Estimated by a model fitted to DFT

strontium hafnate (001)/sodium chloride (100)
functional: surrogate r²SCAN+rVV10
work of separation: 0.51 J/m²